Properties predicted by machine learning for possibly hypothetical materials (not simulated directly):

Within ML-r²SCAN+rVV10, In2FeSiTe2Se4 (Pm) (temperature: 300) is found to have a direction-averaged phonon thermal conductivity of the isotopically pure crystal at 300 K from the Boltzmann transport equation with r2SCAN of 2.29 W/(m K). Within ML-HSE06, W on Nb's site in SrAlNbO5 (C2/c) (remark: further charges may be stable) is found to have an acceptor ionization energy (-/0) of 4.40 eV. Within ML-HSE06, WMoO6 (R3m) is found to have an electronic dielectric constant of 4.88. a crystalline TaC electrode on Al2O3 was studied in ML-r2SCAN (remark: a learned potential made the glass), where its ideal work of separation with unrelaxed surfaces equals 1.45 J/m^2.